Estimates, from a fitted model

Table. ML-estimated mean atomic volume [Å³].
ZrCd₃O₂Br₆ = 25.8
Br₄S = 32.7
Ba₂MgAl₂O₆ = 14.06
PIrLu = 16.81
YReMoO₈ = 15.76
LiZr₂Pt = 18.45
Sr₂ZrVF₁₃ = 13.80
Be₅Au₂O₈ [F222, No. 22] = 9.40